Properties predicted by machine learning for possibly hypothetical materials:

## Xe(110)/HfSe2(0001) heterojunction
ML-r2SCAN+rVV10 with HSE06 band edges results
VBM of Xe relative to HfSe2: -2.17 eV

## I-42d CdSnP2(101) on P63/mmc WS2(0001), fit 2
ML-r2SCAN+rVV10 with HSE06 band edges results
VBM of CdSnP2 relative to WS2: 0.35 eV